intermetallic TiRhPd (C2/c); ML-r²SCAN; L* (CIELAB colour) 81
B$_{6}$C (R-3m), at 300 K; ML-r²SCAN; median group velocity of heat-carrying phonons 7.0 km s⁻¹
Ag$_{4}$SeO$_{4}$Te (P2$_{1}$3); ML-r²SCAN; high-frequency polarizability α$_{∞}$ 27 Å³ per formula unit
La3AgSnSe7 (P63); ML-r2SCAN + SOC; SOC-induced valence-band spin splitting 36.9 meV
calcium lutetium oxide Ca$_{2}$Lu$_{2}$O$_{5}$ (P4/mmm); ML-r²SCAN; m$_{e}$* in the ab plane 0.5 m₀
Mn$_{5}$As$_{3}$O$_{12}$Cl (P6$_{3}$/m); ML-r2SCAN+U; elastic tensor component C$_{11}$ 137 GPa
intermetallic Rh$_{2}$PtAl$_{3}$ (Cmmm); ML-r²SCAN; spectral reflectance R(λ) at 450 nm 38 %
Au$_{3}$Pt$_{2}$Ag$_{4}$Co$_{2}$Hf$_{5}$ (Pmmm); ML-r²SCAN; plasmonic figure of merit −ε′/ε″ at 633 nm 0.0